Estimates for ideal, clean interfaces

compound  theory  remark  work of separation [J/m²]
P42/mnm MgH2(110) on R-3m NaInSe2(01-12)  ML-predicted r²SCAN+rVV10  -  0.38
P-3m1 TiTe2(0001) on I4/mmm Dy2O2Te(101)  ML-predicted r²SCAN+rVV10  this method failed a lab check: work of separation  0.4
cubic SrMg(100)/orthorhombic Nb2B3(010) junction  ML-predicted r²SCAN+rVV10  -  2.39
P4/mmm MnIr(101) on Fm-3m K2Se(110)  ML-predicted r²SCAN+rVV10  this method failed a lab check: work of separation  1.02
cubic PtSn2(111)/anti-ThCr2Si2-type Gd2BiO2(101) junction  ML-predicted r²SCAN+rVV10  -  0.82
monoclinic MoO2(10-1)/cubic SrCl2(111) junction  ML-predicted r²SCAN+rVV10  this method failed a lab check: work of separation  0.52
Im-3m W(110) on Cmcm Pd3S(001)  ML-predicted r²SCAN+rVV10  -  3.57
CaMoO4(001) (scheelite structure) covered by Ni(111)  ML-predicted r²SCAN+rVV10  this method failed a lab check: a work of adhesion's change between two substrates  1.02
cubic SrTl(110)/rhombohedral MoS2(0001) junction  ML-predicted r²SCAN+rVV10  this method failed a lab check: work of separation  0.93
orthorhombic OsP2(010)/orthorhombic Si2CN4(100) junction  ML-predicted r²SCAN+rVV10  -  1.22
MoN-terminated MoN(11−20) (δ-MoN structure) covered by Au(001)  ML-predicted r²SCAN+rVV10  this method has passed no lab check, and failed one on pairs that react  2.56
α-V2C(110)/rocksaline MgMoN2(0001) junction  ML-predicted r²SCAN+rVV10  this method failed a lab check: work of separation  2.54